Values estimated by a neural network for real and hypothetical materials (not simulated directly):

Calculations on PbAlF6 (space group Fm-3m) with ML-r²SCAN yield an elastic anisotropy index Aᵁ of 4.7. Calculations on Mg14MnAl (space group Amm2) with ML-r²SCAN yield an elastic anisotropy index Aᵁ of 0.273. Calculations on GaCr2B2 (space group I4/mmm) with ML-r²SCAN yield an elastic anisotropy index Aᵁ of 0.38. Calculations on ScZnAgPd5 (space group R-3m) with ML-r²SCAN yield an elastic anisotropy index Aᵁ of 1.09. With ML-r²SCAN, we obtain for ScTmAs24 (space group R-3m) an elastic anisotropy index Aᵁ of 0.93. Calculations on Ba5Be2Si2S11 (space group I4122) with ML-r²SCAN yield an elastic anisotropy index Aᵁ of 0.190. With ML-r2SCAN+rVV10, we obtain for Tl2TeI6 (space group Fm-3m) an elastic anisotropy index Aᵁ of 0.51. With ML-r²SCAN, we obtain for MgRuPdBi (space group F-43m) an elastic anisotropy index Aᵁ of 5.7.